Estimates, from a fitted model

For each compound: ML-estimated band gap [eV]; ML-estimated highest phonon frequency [cm⁻¹]
Sb₀.₉Bi₀.₁Br: 1.1 187
Ca2PBiO6: 3.8 998
Sr₃Zn₉Sb₈: 0.15 185
EuFe₂GeS₄ (Ama2): 1.1 375
CeAgS₂: 1.7 251
Sn₀.₉₈₅Lu₀.₀₁₅Te₂: 0.35 175
InBi₀.₂B₀.₈SO₂ (Cmc2₁): 2.7 1349
Mn₃SnO₆: 1.7 717